Source of all values: a machine-learned model estimating the named method's output, not calculations or measurements. Some random noise has been added.

We consider LaGe (relaxed from COD 7222537) on Ge(001) with substitutional Si at the interface (remark: an idealized interface), for which the ML-estimated r2SCAN segregation energy (dopant energy at the best interface site minus that inside the semiconductor) is about -0.07 eV.
Applied to the dopant-decorated vacancy BGaV in germanium (remark: all defects neutral), ML-estimated HSE06 gives the total cluster binding energy as 0.72 eV.
If ML-estimated HSE06 is used for S at a site normally held by Si in the first coordination shell of the Se-on-Si substitution in SiGe, ordered as zinc blende (the real alloy is random) (remark: all defects neutral), the resulting defect-defect binding energy is 0.6 eV.
Within ML-estimated r2SCAN, the interface segregation energy for Be on a host lattice site where Cu3Se2 meets Si(001) (remark: an idealized interface) comes to -1.58 eV.
Question: For one Nb atom in an interstitial position added to a dopant-vacancy complex of composition Mg4V in germanium, what is the capture energy (drop in energy on adding one neutral interstitial to the neutral cluster) in ML-estimated HSE06? Answer: about 2.2 eV.
Note on Ag(111) deposited over 2.4 atoms of Cl per square nanometre on SiO2(101) (α-cristobalite structure) (remark: this method failed a lab check: a work of adhesion's change between two substrates): interfacial work of separation (both surfaces relaxed, impurity retained by the one that binds it more strongly) with ML-estimated r2SCAN+rVV10 is 0.5 J/m².
With exchange and correlation described by ML-estimated HSE06, the pair binding energy for the nearest-neighbour pair of one Cr atom in an interstitial position and P occupying one O site in anatase TiO2 (remark: all defects neutral) is 2.5 eV.
The ML-estimated r2SCAN+rVV10 result for the relaxed work of separation (cost per unit area of detaching the film, with the impurity on the more favourable face) of the TiAl(101)/AlF3(01-12) (rhombohedral trifluoride structure) interface after the addition of 3.5 atoms/nm² of F (remark: this method failed a lab check: a work of adhesion's change between two substrates) is 0.66 J/m².
Checked the ML-estimated r2SCAN+rVV10 interfacial work of separation for the interface between Nb(110) and B-type pentoxide-type Nb2O5(111) containing Cl at a dose of 6.9e14 cm^-2 (remark: this method failed a lab check: a work of adhesion's change between two substrates) and got 0.5 J/m2.
System: a defect pair in SiGe with substitutional Li on the Ge site next to N substituting for Ge; functional: ML-estimated HSE06; pair binding energy (energy of the isolated neutral defects minus that of the neutral pair): 1.46 eV.
